Values estimated by a neural network for known or invented materials (not simulated directly).

AlLu3O6 in Cmc2_1, orthorhombic, substitutional C impurity at the O site; ML-r2SCAN with HSE06 band edges (remark: further charges may be stable); transition level above valence band (0/-1) 2.90 eV
BaSe2 in C2/c, As on Se's site; ML-r2SCAN+rVV10 with HSE06 band edges (remark: further charges may be stable); transition level above valence band (0/-1) 1.18 eV
Ag(001)/TiAl-terminated Ti3AlC(111) interface; ML-r2SCAN+rVV10 (remark: this method failed a lab check); work of separation 2.93 J/m²
glassy La2O3-doped Y2O3 (11 mol% La2O3); an ML model of a learned potential; density 4.92 g/cm³
Hg3FeAs10 in C2/c, monoclinic; ML-r²SCAN; electronic permittivity by r2SCAN 19.0
Cd2SiS4 in I-42m, tetragonal, (001) slab; ML-r²SCAN; ionization potential 6.22 eV
AlZn6As3P6 in I-4m2, (001) surface; ML-r2SCAN+rVV10; surface energy 0.79 J/m2
In0.25Ga0.75Sb/Al0.5Ga0.5As0.0625Sb0.9375 on InP(110); ML-HSE06 with spin–orbit coupling (remark: this method failed a lab check); hole barrier from the first layer into the second 0.38 eV